Estimated by a model fitted to DFT

Within surrogate r2SCAN+rVV10, I4/mcm Ta2B(001) on Pm-3m LuMg(100) is found to have a work of separation of 3.4 J/m².